compound; theory; remark; result
BiSc0.5In0.5O3/Ca0.5Pb0.5Hf0.75Ti0.25O3 heterojunction, pseudomorphic on SrSn0.5Ti0.5O3(001); an ML model of a dielectric-dependent hybrid+SOC; this method failed a lab check; valence band offset of BiSc0.5In0.5O3 with respect to Ca0.5Pb0.5Hf0.75Ti0.25O3 -0.3 eV
BaSn0.5Ge0.5O3/Ba0.5Sr0.5HfO3 heterojunction, pseudomorphic on Ba0.5Pb0.5TiO3(001); an ML model of a dielectric-dependent hybrid+SOC; this method failed a lab check; valence band offset of BaSn0.5Ge0.5O3 with respect to Ba0.5Sr0.5HfO3 0.2 eV
BiLuO3/Ba0.5Pb0.5ZrO3 heterojunction, pseudomorphic on BaHf0.5Sn0.5O3(001); an ML model of a dielectric-dependent hybrid+SOC; this method failed a lab check; valence band offset of BiLuO3 with respect to Ba0.5Pb0.5ZrO3 0.3 eV
β-Al1.5In0.25Ga0.25O3/β-AlIn0.5Ga0.5O3 heterojunction, pseudomorphic on β-In0.25Ga1.75O3(−201); an ML model of a dielectric-dependent hybrid+SOC; this method failed a lab check; valence band offset of β-Al1.5In0.25Ga0.25O3 with respect to β-AlIn0.5Ga0.5O3 -0.4 eV
SrZrO3/BiYO3 heterojunction, pseudomorphic on La0.5Bi0.5InO3(001); an ML model of a dielectric-dependent hybrid+SOC; this method failed a lab check; valence band offset of SrZrO3 with respect to BiYO3 -1.4 eV
Ca0.5Pb0.5Hf0.5Ti0.5O3/CaHf0.5Ti0.5O3 heterojunction, pseudomorphic on SrSn0.25Ti0.75O3(001); an ML model of a dielectric-dependent hybrid+SOC; this method failed a lab check; valence band offset of Ca0.5Pb0.5Hf0.5Ti0.5O3 with respect to CaHf0.5Ti0.5O3 1.5 eV
CaZr0.25Sn0.75O3/Sr0.5Pb0.5SnO3 heterojunction, pseudomorphic on AgTa0.75Nb0.25O3(001); an ML model of a dielectric-dependent hybrid+SOC; this method failed a lab check; valence band offset of CaZr0.25Sn0.75O3 with respect to Sr0.5Pb0.5SnO3 -1.2 eV
β-Al1.5In0.25Ga0.25O3/β-Al0.75In0.5Ga0.75O3 on β-Al1.25In0.25Ga0.5O3(001); an ML model of a dielectric-dependent hybrid+SOC; this method failed a lab check; valence band offset of β-Al1.5In0.25Ga0.25O3 with respect to β-Al0.75In0.5Ga0.75O3 -0.4 eV
NaSbO3/PbHf0.75Ti0.25O3 heterojunction, pseudomorphic on Ba0.5Ca0.5Hf0.5Ti0.5O3(001); an ML model of a dielectric-dependent hybrid+SOC; this method failed a lab check; valence band offset of NaSbO3 with respect to PbHf0.75Ti0.25O3 -1.6 eV
BaTiO3/LaScO3 heterojunction, pseudomorphic on Ba0.5Pb0.5TiO3(001); an ML model of a dielectric-dependent hybrid+SOC; this method failed a lab check; valence band offset of BaTiO3 with respect to LaScO3 0.2 eV
β-Al1.5In0.5O3/β-Al0.5In0.5GaO3 heterojunction, pseudomorphic on β-Ga2O3(−201); an ML model of a dielectric-dependent hybrid+SOC; this method failed a lab check; valence band offset of β-Al1.5In0.5O3 with respect to β-Al0.5In0.5GaO3 -0.5 eV
SrSnO3/NaNbO3 heterojunction, pseudomorphic on SrSnO3(001); an ML model of a dielectric-dependent hybrid+SOC; this method failed a lab check; valence band offset of SrSnO3 with respect to NaNbO3 -0.7 eV
KTaO3/LaGa0.75In0.25O3 heterojunction, pseudomorphic on SrTiO3(001); an ML model of a dielectric-dependent hybrid+SOC; this method failed a lab check; valence band offset of KTaO3 with respect to LaGa0.75In0.25O3 -0.2 eV
PbZr0.25Ge0.75O3/Ba0.5Ca0.5TiO3 heterojunction, pseudomorphic on PbZr0.75Sn0.25O3(001); an ML model of a dielectric-dependent hybrid+SOC; this method failed a lab check; valence band offset of PbZr0.25Ge0.75O3 with respect to Ba0.5Ca0.5TiO3 0.4 eV
β-Al0.5In0.5GaO3/β-AlGaO3 heterojunction, pseudomorphic on β-Al1.25In0.5Ga0.25O3(−201); an ML model of a dielectric-dependent hybrid+SOC; this method failed a lab check; valence band offset of β-Al0.5In0.5GaO3 with respect to β-AlGaO3 0.5 eV
Ba0.5Pb0.5HfO3/NaSbO3 heterojunction, pseudomorphic on KTaO3(001); an ML model of a dielectric-dependent hybrid+SOC; this method failed a lab check; valence band offset of Ba0.5Pb0.5HfO3 with respect to NaSbO3 1.2 eV